# Properties predicted by machine learning for real and hypothetical materials (not simulated directly)

Calculations on amorphous 22Al$_2$O$_3$-43.9SiO$_2$-34.1SrO (mol%) with ML-HSE06 hybrid DFT (remark: a learned potential made the glass) yield an estimated band gap (tail states included) of 5.34 eV.

Calculations on amorphous 52TiO$_2$-48SiO$_2$ (mol%) with ML-r2SCAN meta-GGA (remark: a learned potential made the glass) yield an estimated band gap (tail states included) of 3.13 eV.

With ML-r2SCAN meta-GGA, we obtain for a-Si$_{0.85}$Ta$_{0.15}$O$_{1.561}$N$_{0.343}$ (remark: a learned potential made the glass) an estimated band gap (tail states included) of 2.69 eV.

Calculations on amorphous S20Ge17As20Se43 with ML-HSE06 hybrid DFT (remark: a learned potential made the glass) yield an estimated E$_g$ (without band tails) of 2.41 eV.